Estimates, from a fitted model

For each compound: ML-estimated electrical resistivity [μΩ cm]; ML-estimated formation enthalpy [eV atom⁻¹]; ML-estimated bulk modulus [gigapascals]; ML-estimated shear modulus [GPa]; ML-estimated volume per atom [Å^3]
Ni0.99Co0.01Pt: 9 -0.10 230 87 13.09
KNiSe: 75 -0.72 35 16.6 24.4
EuCu4.9Ag0.1: 11 -0.12 90 35.3 15.66
Yb5Sn3: 120 -0.76 47 27.4 29.2
CrPdSi: 190 -0.44 140 63 14.08
Ti3Ir5: 56 -0.77 270 118 14.64
Ba3LiO (P63/mmc): 110 -1.13 14 7.2 40.6
Nd5EuSn3: 200 -0.77 50 29.2 31.1
CaFeNiP2: 90 -0.85 80 59 14.85
Cr2CuS2: 150 -0.60 80 38.6 15.62
ScC2 (C2/c): 24 -0.30 120 62 11.45
NdRh2Pb: 37 -0.62 120 38.7 19.67
NdTa6Si6: 74 -0.59 190 116 16.48
Ca5MnGe3: 190 -0.62 51 32.2 25.5
Al(PdB)2: 34 -0.41 190 73 11.16
La2Ni3Ge6: 49 -0.67 110 51 17.94